Properties predicted by machine learning (not simulated directly).

According to ML-r2SCAN on a learned potential's paths, Li migration by the vacancy mechanism in Li3GeBO5 (P21/c) (charge: 2, path: the easiest) has a migration energy barrier of 0.61 eV. According to ML-DFT (r2SCAN), the interface between crystalline Y₃Al and amorphous ZrO₂ (remark: a learned potential made the glass) has an unrelaxed work of separation of 4.64 J/m². According to ML-DFT (r2SCAN), calcium magnesium boride (CaMgB₄) (F4̄3m) has a G-modulus of 108 GPa. According to ML-r2SCAN+rVV10 with HSE06 band edges, AgBS₂(110) (I4̄2d) with a Pt₂Si(100) overlayer (remark: this method failed a lab check) has an n-type SBH of 1.68 eV. According to ML-DFT (r2SCAN), magnesium strontium zinc sulfide (Mg₂SrZnS₄) (I4̄2m) (at 300 K) has a phonon thermal conductivity of the isotopically pure crystal of 4.1 W/m·K. According to ML-r2SCAN, quasi-harmonic to first order, Ti6S5 (C2/m) has a mean linear thermal expansion coefficient at 300 K from r2SCAN of 10.5 ppm/°C. At the ML-RPBE level, a (131)-oriented surface of DyRh₂Pd₃ intermetallic (Cmmm) shows an E_ads of OH (RPBE) of -0.51 eV. According to ML-r2SCAN+rVV10, a-HfCH (atomic ratio Hf:C:H = 7:77:16, 1.626 g/cm3) (remark: a learned potential made the glass) has a Young's modulus of 107 GPa. According to ML-HSE06 with spin–orbit coupling, the junction between GaAs and In₀.₁₈₇₅Al₀.₃₇₅Ga₀.₄₃₇₅P, strained to GaP (001) (remark: this method failed a lab check) has a valence band lineup (GaAs measured from In₀.₁₈₇₅Al₀.₃₇₅Ga₀.₄₃₇₅P) of 0.84 eV. According to ML-hybrid DFT (HSE06), B₃BiO₆ (R3) has an estimated energy gap of 5.32 eV. According to ML-r2SCAN+rVV10, monolayer MoTe2 on NiAl(110) has an unrelaxed work of separation W_sep of 0.78 J/m². At the ML-r2SCAN with HSE06 band edges level, AlSb(001) covered by PdTe (remark: this method failed a lab check) shows an n-type SBH of 1.09 eV. At the ML-DFT (r2SCAN) level, Mg₇TeBr₁₂(0001) surface (R3̄) shows a γ_surf of 0.08 J/m². According to ML-DFT (r2SCAN), cesium ruthenium indium hydride (CsRuInH₆) (P312) has an effective mass (holes) of 8.2 m0. At the ML-HSE06 with spin–orbit coupling level, the junction between Ge₁₋ₓSnₓ (x = 0.09375) and Si₁₋ₓGeₓ (x = 0.25), strained to Si₀.₅₉₃₇₅Ge₀.₄₀₆₂₅ (001) (remark: this method failed a lab check) shows a valence band lineup (Ge₀.₉₀₆₂₅Sn₀.₀₉₃₇₅ measured from Si₀.₇₅Ge₀.₂₅) of 0.93 eV. At the ML model of a learned potential level, amorphous Si54La46 oxynitride with 20% N shows a density (d) of 4.61 g/cm³. According to ML-DFT (r2SCAN), the neutral tantalum vacancy in Ta₂Si₃As (Cmcm) (Ta-rich) has a defect formation enthalpy ΔHf of 2.99 eV. At the ML-r2SCAN+rVV10 with HSE06 band edges level, SrMoO₄(001) on a SnO₂(100) substrate shows a valence band lineup (SrMoO₄ measured from SnO₂) of -0.19 eV. At the ML-r2SCAN+rVV10 with HSE06 band edges level, ZnWO₄(010) on a NaF(100) substrate shows a valence band lineup (ZnWO₄ measured from NaF) of 1.57 eV. At the ML-DFT (r2SCAN) level, SrMn4CdP4 (P-42c) shows an estimated energy gap of 0.61 eV. According to ML-DFT (r2SCAN), Ni₂Y₃B₂C (Pm) (remark: without LO-TO splitting) has a highest-frequency Γ mode without LO–TO splitting of 1000 cm^-1. According to ML-hybrid DFT (HSE06), chromium cobalt arsenide (Cr₃CoAs₄) (Pm) has an estimated energy gap of 0.00 eV. At the ML-r2SCAN+rVV10 level, amorphous Ag67Mg18B15 oxynitride with 38% N (remark: a learned potential made the glass) shows a Young's modulus of 66 GPa. According to ML-r2SCAN+rVV10, amorphous B42Al38Hf15Si5 oxide (remark: a learned potential made the glass) has a mass per unit volume of 3.79 g/cm³. According to ML-DFT (r2SCAN), Si4BC4P (R3m) has an effective mass (holes) of 0.69 m0. At the ML-HSE06 with spin-orbit coupling where it matters, over all directions level, scandium gallium aluminum oxide (ScGa₂AlO₆) (C2/c) shows a conduction-band effective mass of 0.41 m0. According to an ML model of a dielectric-dependent hybrid with spin–orbit coupling, the junction between CaSnO₃ and Sr₀.₅Ca₀.₅Sn₀.₂₅Ti₀.₇₅O₃, strained to NdScO₃ (001) (remark: this method failed a lab check) has a conduction band lineup (Sr₀.₅Ca₀.₅Sn₀.₂₅Ti₀.₇₅O₃ measured from CaSnO₃) of -0.16 eV. At the ML-HSE06 with spin–orbit coupling level, the junction between AlAs₁₋ₓPₓ (x = 0.8125) and AlAs₁₋ₓSbₓ (x = 0.125), strained to GaAs (001) (remark: this method failed a lab check) shows a conduction band lineup (AlAs₀.₈₇₅Sb₀.₁₂₅ measured from AlAs₀.₁₈₇₅P₀.₈₁₂₅) of 0.34 eV. At the ML-DFT (r2SCAN) level, a (202̄3)-oriented surface of lutetium palladium boride (LuPd₂B) (P6₂22) shows a γ_surf of 1.82 J/m². At the ML-r2SCAN+rVV10 with HSE06 band edges level, Ta₂O₅(100) with a Mo(100) overlayer (remark: this method failed a lab check) shows an n-type SBH of 0.78 eV. At the ML-r2SCAN+rVV10 with HSE06 band edges level, OsSb₂(110) with an AuZn(100) overlayer (remark: this method failed a lab check) shows an n-type SBH of 0.10 eV. At the ML-r2SCAN+U level, sodium lithium oxide (Na₂LiO₄) (P2₁/c) shows an effective mass (holes) of 10.2 m0.